Surrogate-model predictions

crystal & symmetry & system & method & remark & result \\
\hline
beta-Ga2O3 & - & Ge–W defect pair (Ge(Ga)–W(Ga)) & surrogate HSE06 & shallow levels aren't counted & trap level E_t − E_v (+2/+1) 3.22 eV \\
4H-SiC & P63mc & Te–H defect pair (Te(C)–H(i)) & ML-predicted HSE06 & shallow levels aren't counted & trap level E_t − E_v (+3/+1) 0.63 eV \\